# Output of a DFT surrogate for possibly hypothetical materials

Calculations on Ni$_{3}$V$_{5}$Al$_{9}$Mn$_{2}$La in I4mm with ML-r²SCAN yield a ħω_p of 1.94 eV.

Calculations on AuSn4Te3 in R3m with ML-r²SCAN+rVV10 yield a ħω_p of 3.72 eV.

Calculations on Mn$_{8}$SiAu$_{2}$ in Immm with ML-r²SCAN yield a ħω_p of 2.69 eV.

With ML-r²SCAN, we obtain for ZrIr2Ag in Pmmn a ħω_p of 4.01 eV.

Calculations on AuMo$_{2}$Sc$_{3}$ in P4/mmm with ML-r²SCAN yield a ħω_p of 4.35 eV.

Calculations on Ga$_{12}$V$_{15}$SrBa$_{7}$ in R3m with ML-r²SCAN yield a ħω_p of 1.24 eV.

With ML-r²SCAN, we obtain for InTiHf$_{2}$C in P4/mmm a ħω_p of 2.89 eV.

With ML-r²SCAN+rVV10, we obtain for PdTe2Se2 in C2/m a ħω_p of 3.15 eV.

Calculations on Sr$_{4}$LaSe$_{5}$ in P4/mmm with ML-r²SCAN yield a ħω_p of 2.35 eV.

With ML-r²SCAN, we obtain for Pt$_{5}$MgIr$_{6}$ in C2/m a ħω_p of 4.38 eV.

Calculations on NiLaP in P4/nmm with ML-r²SCAN+rVV10 yield a ħω_p of 2.65 eV.

With ML-r²SCAN, we obtain for Rh2Pt2Zn in C2/m a ħω_p of 3.63 eV.

Calculations on ZnPtPdHf in I$\bar{4}$m2 with ML-r²SCAN yield a ħω_p of 2.22 eV.

Calculations on Tc$_{7}$La$_{4}$Ge$_{6}$ in Im$\bar{3}$m with ML-r²SCAN yield a ħω_p of 2.32 eV.

With ML-r²SCAN, we obtain for Sr2GeAl7 in P-4m2 a ħω_p of 4.70 eV.

Calculations on Co$_{3}$TiMg$_{2}$Ge$_{4}$ in P$\bar{1}$ with ML-r²SCAN yield a ħω_p of 2.36 eV.